# A fitted model's guesses for real and hypothetical materials (not simulated directly)

* CaPbV₂O₈ (space group I-4m2): ML-r2SCAN+SOC valence spin splitting 0.22 meV
* C₁₀H₁₀IN₃O₂S (space group Cc): ML-r2SCAN+SOC valence spin splitting 5.27 meV
* Cd2(SeO4)(OH)2 (space group C2/c): ML-r2SCAN+SOC valence spin splitting 0.00 meV
* TlPbBr2Cl (space group Cmcm): ML-r2SCAN+SOC valence spin splitting 0.00 meV
* Cs₃Ca₂PaS₆ (space group C2/m): ML-r2SCAN+SOC valence spin splitting 0.00 meV
* Li₂CdI₂F₂ (space group Pmm2): ML-r2SCAN+SOC valence spin splitting 0.52 meV
* Zr2RhPdBi2 (space group I-42d): ML-r2SCAN+SOC valence spin splitting 0.89 meV
* BaZn2Se3 (space group Pmn21): ML-r2SCAN+SOC valence spin splitting 0.00 meV
* Cs₃LuTlSbF₁₀ (space group P-6m2): ML-r2SCAN+SOC valence spin splitting 0.00 meV
* FrLiCu2Cl4 (space group I222): ML-r2SCAN+SOC valence spin splitting 0.12 meV
* SrNbCl7 (space group P21/m): ML-r2SCAN+SOC valence spin splitting 0.00 meV
* CsTeNbO₆ (space group Imma): ML-r2SCAN+SOC valence spin splitting 0.00 meV